Machine-learning estimates, not calculations

At the estimated r2SCAN+rVV10 level, Cmcm ScSi(010) deposited on P6_3/mcm Ti5Si3(0001) shows an ideal work of separation (W_sep) of 2.54 J/m^2. At the estimated r2SCAN+rVV10 level, Im-3m Fe(111) deposited on Cmc2_1 Al4CO4(110) (remark: this method failed a lab check: work of separation) shows an ideal work of separation (W_sep) of 1.33 J/m^2. According to estimated r2SCAN+rVV10, P4/mmm MnGa(001) deposited on Cmc2_1 ZrGeTe4(010) (remark: this method failed a lab check: work of separation) has an ideal work of separation (W_sep) of 1.47 J/m^2. At the estimated r2SCAN+rVV10 level, I4_1/amd MoB(001) deposited on Pm-3m Ni3Si(100) shows an ideal work of separation (W_sep) of 5.65 J/m^2.